Estimated by a model fitted to DFT

Formula; Symmetry; Case; Method; Remark; Result
monoclinic HfO₂; P2₁/c; arsenic incorporated on the hafnium sublattice paired with rhenium incorporated on the hafnium sublattice; ML-predicted HSE06; -; association energy for As(Hf) (q = -1) + Re(Hf) (q = -1) ⇌ (As(Hf)-Re(Hf)) (q = -2) (isolated defects minus complex) 0.34 eV
wurtzite GaN; P63mc; As on Ga's site next to interstitial Fe; surrogate HSE06; -; association energy for As(Ga) (q = 0) + Feᵢ (q = +1) ⇌ (As(Ga)-Feᵢ) (q = +1) (isolated defects minus complex) 0.74 eV
SiC; F-43m; P migration by the interstitial mechanism, 3C, charge +3; surrogate r2SCAN; -; migration barrier 2.63 eV
InGaZnO4; P2/m; Mg on In's site next to Si on Ga's site, an ordered alloy; estimated HSE06; -; association energy for Mg(In) (q = 0) + Si(Ga) (q = +1) ⇌ (Mg(In)-Si(Ga)) (q = +1) (isolated defects minus complex) 0.1 eV
baddeleyite (ZrO₂); -; barium incorporated on the zirconium sublattice paired with antimony incorporated on the zirconium sublattice; surrogate HSE06; -; association energy for Fermi level at the host's own trapped hole's level (isolated defects minus complex) 0.18 eV
cubic C; Fd-3m; Vac(C)-mediated Pd(C) diffusion, diamond-cubic, q=0; ML-predicted r2SCAN; -; migration barrier 8.35 eV
rhombohedral LaAlO₃; -; phosphorus incorporated on the aluminum sublattice paired with sodium at an interstitial site; surrogate HSE06; -; association energy for neutral pair from neutral constituents (isolated defects minus complex) 0.55 eV
theta-Al₂O₃; C2/m; molybdenum incorporated on the aluminum sublattice paired with tantalum incorporated on the aluminum sublattice; ML-HSE06; shallow levels aren't counted; (2-/-) charge transition level above the VBM 6.42 eV